Estimates, from a fitted model

Table. ML-estimated volume per atom V₀ [Å³].
NaPH₂Cl₂O₉ | 12.4
PrH5CS2NO8 | 10.8
KAs4F13 | 16.0
Mo₄O₁₀.₄₆F₁.₅₄ | 13.2
ScLa₂SbO₇ | 13.6
MoAu₂Cs₂O₄F₆ [P2₁/c] | 18.2
Mo₈Sn₃MgCs₂O₃₂ | 17.4
Ni₃Tl₂ | 15.8
Be₂Sm₂SiO₇ | 11.0
Ta2Ni3O8 | 10.6
FePd5 [Cmmm] | 14.4
AlZnCuTe3 | 27
CoFe₃C₄ | 8.6
Dy₂F₄S | 14.2
ZnAg₂Ge₃Te₈ [P2₁2₁2₁] | 30
Al₉Ca₂B₆ [R3̄c] | 14.3